Estimated by a model fitted to DFT

Task: estimate the surrogate hybrid DFT (HSE06) result for a defect pair of Li replacing Hf and interstitial O in monoclinic HfO2 (P21/c).
Answer: E_b (> 0 is attractive) for (Li_Hf-O_i)^{1-} from Li_Hf^{1-} + O_i^{0} 1.55 eV